Properties predicted by machine learning for known or invented materials (not first-principles results)

When a neutral Se vacancy in Sn2RuSe6 (R-3) (Se-rich) is calculated with ML-r2SCAN+rVV10, the ΔE$_f$ is 1.50 eV.
We ran ML-r²SCAN on a neutral vacant calcium site in cubic Co$_7$Ca$_4$As$_6$ (Im$\bar{3}$m, #229) (Ca-rich) and found that its ΔE$_f$ is 2.06 eV.
When a neutral Ga vacancy in Ga2S3 (Cc) (Ga-rich) is calculated with ML-r²SCAN, the ΔE$_f$ is 3.87 eV.
When a neutral vacant oxygen site in orthorhombic CaO$_3$ (Aea2, #41) (O-rich) is calculated with ML-r²SCAN, the ΔE$_f$ is 0.34 eV.
When a neutral vacant zirconium site in triclinic PbZr$_2$CaO$_6$ (P$\bar{1}$, #2) (Zr-rich) is calculated with ML-r²SCAN, the ΔE$_f$ is 12.91 eV.
We ran ML-r²SCAN on a neutral vacant tin site in orthorhombic PdSnSe$_2$ (Pmna, #53) (Sn-rich) and found that its ΔE$_f$ is 1.89 eV.
We ran ML-r²SCAN on a neutral vacant tellurium site in beta-tellurium trioxide (Te-rich) and found that its ΔE$_f$ is 10.47 eV.
We ran ML-r2SCAN+rVV10 on a neutral vacant tellurium site in tetragonal HgSr$_7$Te$_7$ (P4/nmm, #129) (Te-rich) and found that its ΔE$_f$ is 3.55 eV.